ML-r2SCAN+rVV10 gives Bi4Ni2YLa in P4mm a shear elastic modulus of 32.8 GPa.
ML-r²SCAN predicts that CrNiRh2 in P4/mmm has a shear elastic modulus of 122 GPa.
ML-r²SCAN gives HfMgSc2 in P4/mmm a shear elastic modulus of 36.7 GPa.
ML-r2SCAN+rVV10 gives WNbGaO6 in P-421m a shear elastic modulus of 103 GPa.